Machine-learning estimates, not calculations

ML-predicted r²SCAN+rVV10 predicts that Pd4Se(001) (P-42_1c) grown on Al(100) (Fm-3m) has a work of separation of 4.29 J/m². ML-predicted r²SCAN+rVV10 gives Hf5Si3(0001) (P6_3/mcm) grown on Co2MnAl(111) (Fm-3m) a work of separation of 4.56 J/m². ML-predicted r²SCAN+rVV10 gives Pnma MoGe2(100) on I4/mmm In(101) a work of separation of 1.74 J/m². ML-predicted r²SCAN+rVV10 predicts that MgSe2(110) (Pa-3) grown on PdS(110) (P4_2/m) has a work of separation of 0.73 J/m². ML-predicted r²SCAN+rVV10 predicts that LaSeF(10-10) (P6_3/mmc) grown on RuP2(101) (Pnnm) has a work of separation of 0.58 J/m². ML-predicted r²SCAN+rVV10 gives ZnSnAs2(110) (I-42d) grown on NaLuS2(10-14) (R-3m) a work of separation of 0.51 J/m². ML-predicted r²SCAN+rVV10 gives MgAg(110) (Pm-3m) grown on GaSe(0001) (P6_3/mmc) (remark: this method failed a lab check: work of separation) a work of separation of 0.4 J/m². ML-predicted r²SCAN+rVV10 gives ScPt3(110) (Pm-3m) grown on Ru(10-11) (P6_3/mmc) a work of separation of 4.44 J/m². ML-predicted r²SCAN+rVV10 predicts that Zr3O(11-23) (R-3c) grown on HgIn(10-14) (R-3m) has a work of separation of 2.43 J/m². ML-predicted r²SCAN+rVV10 predicts that GaAs(111)B (F-43m) grown on ZnS(0001)A (P6_3mc) has a work of separation of 2.07 J/m². ML-predicted r²SCAN+rVV10 predicts that P4/mmm TiAlN2(110) [rock salt (100)] on I4/mmm In(110) has a work of separation of 0.83 J/m². ML-predicted r²SCAN+rVV10 gives P42/mnm CoGa3(111) on P-3c1 Mg4Nb2O9(0001) (remark: this method failed a lab check: work of separation) a work of separation of 0.99 J/m². ML-predicted r²SCAN+rVV10 gives NbP(001) (I4_1md) grown on ZrO2(11-1) (P2_1/c) (remark: this method failed a lab check: work of separation) a work of separation of 2.34 J/m². ML-predicted r²SCAN+rVV10 gives P4/mbm YB4(001) on Pm-3m K3OI(110) (remark: this method failed a lab check: work of separation) a work of separation of 0.61 J/m². ML-predicted r²SCAN+rVV10 predicts that ThN(100) (Fm-3m) grown on Ta(100) (Im-3m) has a work of separation of 2.8 J/m². ML-predicted r²SCAN+rVV10 predicts that MoSi2(101) (I4/mmm) grown on Ni2B(211) (I4/mcm) has a work of separation of 4.18 J/m². ML-predicted r²SCAN+rVV10 predicts that the RuSi(110) (caesium chloride type)/Cr(110) interface (remark: this method has passed no lab check, and failed one on pairs that react) has a work of separation of 4.48 J/m². ML-predicted r²SCAN+rVV10 predicts that Zr2InN(0001) (P6_3/mmc) grown on Sn(100) (I4_1/amd) has a work of separation of 3.43 J/m². ML-predicted r²SCAN+rVV10 gives Cmcm TiSi2(010) on Pm-3m ZrRu(100) a work of separation of 5.11 J/m². ML-predicted r²SCAN+rVV10 gives P63/mmc Be(0001) on Pnma CoB(210) a work of separation of 3.86 J/m². ML-predicted r²SCAN+rVV10 gives the Na2O(111) (antifluorite type)/Nb(110) interface (remark: this method failed a lab check: a work of adhesion's change between two substrates) a work of separation of 0.41 J/m². ML-predicted r²SCAN+rVV10 gives Ru(0001) on N-ended Ti3AlN(001) (antiperovskite structure) (remark: this method has passed no lab check, and failed one on pairs that react) a work of separation of 4.51 J/m². ML-predicted r²SCAN+rVV10 gives Ag2F(01-11) (P-3m1) grown on Mo(100) (Im-3m) a work of separation of 2.97 J/m². ML-predicted r²SCAN+rVV10 gives PbBrF(001) (P4/nmm) grown on Ca4As2O(001) (I4/mmm) a work of separation of 0.28 J/m².